According to ML-DFT-r2SCAN, the (001) face of CdTa2O6 in P4/n, tetragonal has an IP of 7.2 eV.
At the ML-r2SCAN+rVV10 level, the (2-1-11) surface of RbPbSbBr6 in P312 shows an IP of 6.3 eV.